# Surrogate-model predictions for real and hypothetical materials

Li2FeGe4RhO12 in No. 4; ML-r2SCAN+U; compression modulus 107 GPa
AlReW4VTi in No. 25; ML-DFT-r2SCAN; compression modulus 257 GPa
BiB3Se6 in No. 11; ML-r2SCAN+rVV10; compression modulus 36 GPa
Pd6LaLiB in No. 131; ML-DFT-r2SCAN; compression modulus 131 GPa
Hg3LaGe7 in No. 8; ML-DFT-r2SCAN; compression modulus 52 GPa
GaRhTiMg in No. 216; ML-r2SCAN+rVV10; compression modulus 145 GPa
Bi2SnAgRb in No. 26; ML-DFT-r2SCAN; compression modulus 27 GPa
Tc5Mn4Hf4 in No. 12; ML-DFT-r2SCAN; compression modulus 166 GPa
Ca2BSb2H in No. 62; ML-DFT-r2SCAN; compression modulus 41 GPa
Ti24Zn11CdO60 in No. 44; ML-DFT-r2SCAN; compression modulus 174 GPa
Cu5Cr5Ba10O28 in No. 123; ML-DFT-PBEsol; compression modulus 123 GPa
Au4Pd10W in No. 12; ML-DFT-r2SCAN; compression modulus 185 GPa